Calculated results with some random noise added

With approximate DFT-HSE06, we obtain for a Zr–Zr defect pair (Zr_Al–Zr_Al) in aluminum nitride a (-1/-2) CTL above the VBM of 5.52 eV.
Calculations on a vacancy–Be defect pair (V_N–Be_B) in boron nitride in F-43m with approximate DFT-HSE06 yield a (+2/+1) CTL above the VBM of 0.43 eV.